AlAsO4(0001) covered by NbAs2(10-1) by ML-r2SCAN+rVV10 with HSE06 band edges (remark: this method failed a lab check) => electron barrier 2.00 eV
YbCuW2O8 (space group P2/c) by ML-r2SCAN meta-GGA => phonon-limited resistivity at 300 K 101 μΩ cm